Learned estimates of DFT results for known or invented materials (not first-principles results)

Compound, Symmetry, Case, Theory, Remark, Result
Ag2CdSiTe4, I-4, In on Te's site, ML-r2SCAN+rVV10 with HSE06 band edges, further charges may be stable, charge-state transition level (0/-1) under the CBM 0.51 eV
C30H30N2O16Tm2, P-1, -, ML-r2SCAN+rVV10 shifted to the HSE06 gap, -, ideal solar cell efficiency for a 0.5 μm thick absorber with direct absorption only 0.0 %